# ML estimates for real and hypothetical materials (not first-principles results)

Task: estimate the ML-r2SCAN meta-GGA result for Y4MgS3 [I4/mmm].
Answer: shear modulus G 46.8 GPa

Task: estimate the ML-r2SCAN meta-GGA result for BaPbGeO4 [P212121] (remark: without LO-TO splitting).
Answer: maximum zone-center phonon frequency (no LO-TO splitting) 778 cm^-1

Q: What does ML-r2SCAN meta-GGA give for Rb3TeSe2 [P-62m]?
A: The static dielectric constant is 6.08.

Q: What does ML-HSE06 with spin–orbit coupling give for an Al0.4375Ga0.5625P0.3125Sb0.6875/Zn0.5625Cd0.4375Se0.75Te0.25 heterostructure, (001) orientation, at the in-plane lattice constant of Zn0.75Cd0.25Se (remark: this method failed a lab check)?
A: The barrier height for electrons going from Al0.4375Ga0.5625P0.3125Sb0.6875 to Zn0.5625Cd0.4375Se0.75Te0.25 is -0.54 eV.

Task: estimate the ML-r2SCAN meta-GGA result for ordered Mo0.75W0.25O3 (010) [P-1].
Answer: IP 8.37 eV

Q: What does ML-r2SCAN meta-GGA give for B2OS2 [R-3m] (temperature: 300)?
A: The lattice contribution to the thermal conductivity at 300 K (directional average, single isotope per element, r2SCAN + BTE) is 49 W/(m·K).

Q: What does ML-r2SCAN+rVV10 give for glassy La13Sc10.4Ti7.8Zr6O62.8 (remark: a learned potential made the glass)?
A: The E-modulus is 108 GPa.

Task: estimate the ML-r2SCAN meta-GGA result for Rh2Ru4AlSn (103) [I4_1/amd].
Answer: surface formation energy 2.22 J m⁻²